- HgZn3S4 (P-43m, no. 215), interstitial sulfur (S_{i}): ML-HSE (remark: further charges may be stable) (+/0) defect level above the top of the valence band 0.60 eV
- HgZnSe2 (Pna21, no. 33), fluorine incorporated on the selenium sublattice (FSe): ML-HSE (remark: further charges may be stable) (+/0) defect level above the top of the valence band 1.05 eV
- praseodymium phosphate (I41/amd, no. 141), fluorine incorporated on the oxygen sublattice (FO): ML-DD-RSH-CAM (remark: further charges may be stable; 4f levels left out) (+/0) defect level above the top of the valence band 6.26 eV
- Na4Ta2CoO9 (Cmc21, no. 36), chlorine incorporated on the oxygen sublattice (ClO): ML-r2SCAN with HSE06 band edges (remark: further charges may be stable) (+/0) defect level above the top of the valence band 1.91 eV